amorphous 83.7SiO2·12.8Ta2O5·3.5Sc2O3 by ML-DFT-HSE06 (remark: a learned potential made the glass) -> predicted E_g (with band tails) 5.25 eV
amorphous 49TiO2·32SrO·19GeO2 by ML-DFT-HSE06 (remark: a learned potential made the glass) -> predicted E_g (with band tails) 4.50 eV
amorphous 63MgO·23.5Y2O3·13.6SiO2 by ML-DFT-r2SCAN (remark: a learned potential made the glass) -> predicted E_g (with band tails) 3.93 eV
amorphous Si0.67Mg0.33O1.036N0.423 by ML-DFT-r2SCAN (remark: a learned potential made the glass) -> predicted E_g (with band tails) 3.45 eV
amorphous Ge13Sb15Te72 by ML-r2SCAN+D3 (remark: a learned potential made the glass) -> predicted energy gap excluding band tails 0.90 eV
amorphous Y0.43Si0.3Al0.2Ta0.07O0.933N0.525 by ML-DFT-HSE06 (remark: a learned potential made the glass) -> predicted E_g (with band tails) 4.04 eV
amorphous Si67Y24Ti9 oxynitride with 17% N by ML-DFT-HSE06 (remark: a learned potential made the glass) -> predicted E_g (with band tails) 3.80 eV
amorphous Si0.9Ta0.1O1.491N0.373 by ML-DFT-r2SCAN (remark: a learned potential made the glass) -> predicted E_g (with band tails) 2.73 eV
amorphous Si51Y49 oxynitride with 40% N by ML-DFT-HSE06 (remark: a learned potential made the glass) -> predicted E_g (with band tails) 4.22 eV
amorphous Si72La28 oxynitride with 6% N by ML-DFT-r2SCAN (remark: a learned potential made the glass) -> predicted E_g (with band tails) 3.96 eV
amorphous Si66Au34 oxide by ML-DFT-HSE06 (remark: a learned potential made the glass) -> predicted E_g (with band tails) 4.30 eV
amorphous Te88Y12 oxide by ML-DFT-HSE06 (remark: a learned potential made the glass) -> predicted E_g (with band tails) 3.41 eV
amorphous Ga7Ge9As59Te25 by ML-DFT-HSE06 (remark: a learned potential made the glass) -> predicted energy gap excluding band tails 1.49 eV
amorphous Si69Al31 oxynitride with 27% N by ML-DFT-r2SCAN (remark: a learned potential made the glass) -> predicted E_g (with band tails) 3.80 eV
amorphous 52SiO2·13Al2O3·23.7SrO·11.3TiO2 by ML-DFT-HSE06 (remark: a learned potential made the glass) -> predicted E_g (with band tails) 4.80 eV
amorphous Si54Y37Ti9 oxynitride with 35% N by ML-DFT-HSE06 (remark: a learned potential made the glass) -> predicted E_g (with band tails) 3.50 eV
amorphous Ga19Si16Sb34S31 by ML-DFT-HSE06 (remark: a learned potential made the glass) -> predicted energy gap excluding band tails 1.69 eV
amorphous 63.5MgO·17.6Al2O3·10.6SiO2·8.2TiO2 by ML-DFT-r2SCAN (remark: a learned potential made the glass) -> predicted E_g (with band tails) 3.53 eV
amorphous Si0.61Y0.33Al0.06O1.247N0.372 by ML-DFT-r2SCAN (remark: a learned potential made the glass) -> predicted E_g (with band tails) 3.75 eV
amorphous Ge5Si27Te21Se47 by ML-DFT-HSE06 (remark: a learned potential made the glass) -> predicted energy gap excluding band tails 2.29 eV
amorphous Ge41Te22Se37 by ML-DFT-HSE06 (remark: a learned potential made the glass) -> predicted energy gap excluding band tails 1.60 eV
amorphous Si0.64Al0.36O1.067N0.502 by ML-DFT-r2SCAN (remark: a learned potential made the glass) -> predicted E_g (with band tails) 3.68 eV
amorphous Ge14As38Sb26Te11S11 by ML-r2SCAN+D3 (remark: a learned potential made the glass) -> predicted energy gap excluding band tails 1.13 eV
amorphous Ga10Si28Te5S57 by ML-r2SCAN+D3 (remark: a learned potential made the glass) -> predicted energy gap excluding band tails 2.37 eV